Formula; Space group; System; Functional; Remark; Result
Cu(111) on MgO(110) (rock salt structure); -; -; ML-r2SCAN+rVV10 with HSE06 band edges; -; Schottky barrier Φ_n 3.15 eV
Fm-3m Ir(110) deposited on Pbcn MgNb2O6(100); -; -; ML-r2SCAN+rVV10; this method failed a lab check; separation work 1.62 J/m2
tetragonal Sc2AuGe2(110) surface; P4/mbm; -; ML-r2SCAN; -; surface energy per unit area 1.24 J/m2
amorphous Hf-O-N (N/(N+O) = 0.44); -; -; ML-r2SCAN+rVV10; a learned potential made the glass; Young's modulus 166 GPa
monoclinic AgPt2S4; P2/m; F on the S site (F_{S}), in the growth that favours it most; ML-r2SCAN with HSE06 band edges; further charges may be stable; formation energy with the Fermi level at midgap 1.08 eV
orthorhombic Ra3CdO4(201) surface; Cmmm; from the bulk band edges; ML-HSE06; -; IP 3.68 eV
1L PtSe2/Fe(100) interface; -; -; ML-r2SCAN+rVV10 with HSE06 band edges; this method failed a lab check; Schottky barrier Φ_n 1.17 eV
amorphous silicon calcium oxide (Ca/(Si+Ca) = 0.07); -; -; ML-r2SCAN with HSE06's shift; "a learned potential made the glass; this method failed a lab check"; estimated Tauc band gap 7.36 eV
hexagonal Sr4Be6AlSi; P-6m2; neutral vacant Sr site (Va_{Sr}), Sr-rich; ML-r2SCAN+rVV10; -; formation energy E_f 1.65 eV
film of V2Ga5 on Ge(110); -; -; ML-r2SCAN; -; specific interfacial energy 1.01 J/m2
Cs3Sb2I9; P-3m1; (0001) surface; ML-r2SCAN+rVV10; -; IP 5.63 eV
amorphous Sm0.9B0.1S1.09N0.27 on GaN; -; -; ML-r2SCAN with hybrid band edges; "a learned potential made the glass; this method failed a lab check; 4f levels left out"; electron tunneling barrier 0.78 eV